Surrogate-model predictions for known or invented materials (not simulated directly)

Ta2C(0001) grown on CeO2(111)
functional: ML-r2SCAN+rVV10
shortest distance across: 2.05 Å

BaNiGa3 (space group P4mm)
functional: ML-r²SCAN
interband ε2 (3 eV): 11.0

Fm-3m TaC(100) on P42/mnm CoGa3(100)
functional: ML-r2SCAN+rVV10
shortest distance across: 2.03 Å

WOIr2 (space group P4/mmm)
functional: ML-r²SCAN
Debye temperature: 403 K

TaI2 (space group #12)
functional: ML-r2SCAN+U+rVV10 and HSE06
birefringence: 0.561

CuLu3Ba2TeO10 (space group #1)
functional: ML-r2SCAN and HSE06
largest shear thickness coupling k2: 3.1 %

VAlO4 (space group #146)
functional: ML-r²SCAN
estimated gap slope with log volume: -1.03 eV

RbCoS2O8 (space group #2)
functional: ML-r2SCAN shifted to the HSE06 gap
refractive index at long wavelengths: 1.79

Rh2BiTe2 (space group #194)
functional: ML-r2SCAN+rVV10
reflectance (550 nm): 54.9 %

Ru3Mn2Ti3Ta3 (space group #149)
functional: ML-r²SCAN
absorption of a small sphere in water (400 to 700 nm): 7.56 μm²/μm³

Mn2KS3 (space group #63)
functional: ML-r²SCAN
widest phonon gap: 26 cm-1

MnV2As5 (space group Cmcm)
functional: ML-HSE
lead of parallel spins over the best other order: -16 meV per magnetic atom

Ca2BaTeO6 (space group #14)
functional: ML-r²SCAN
hydrostatic bulk modulus: 98 GPa

RbF (space group #225)
functional: ML-HSE
reflectance below the gap: 0.0296

Sr7Zn7Se10S4 (space group #9)
functional: ML-r²SCAN
net magnetic moment: 0.000 μB per atom

BaGeSbP (space group Cc)
functional: ML-r2SCAN+rVV10
vibrational free energy (200 K): -4.8 meV/atom

Cu4Fe3Zn25Sb2 (space group #12)
functional: ML-r²SCAN
rms Fermi velocity: 4.23 ×10⁵ m/s

K3NaMo2O8 (space group P-3m1)
functional: ML-r²SCAN
elastic constant (C44): 15.0 GPa

La2CaS4 (space group #62), neutral La vacancy, lanthanum chemical potential at its upper limit
functional: ML-r2SCAN+rVV10
change of net moment: 1.00 μB

AgTm2Ge4 (space group #139)
functional: ML-r²SCAN
lowest plasma frequency: 3.54 eV

IrIn2HfCa4O12 (space group #160)
functional: ML-HSE
largest atomic moment: 1.27 μB

Zr2Ca2Si (space group #150)
functional: ML-r²SCAN
colour CIELAB (L*): 77.1

AlIr2Rh (space group #12)
functional: ML-r²SCAN
interband ε2 (3 eV): 18.3

Li25I6Br4N5 (space group R-3c)
functional: ML-r²SCAN
minimum lattice thermal conductivity: 0.752 W/(m K)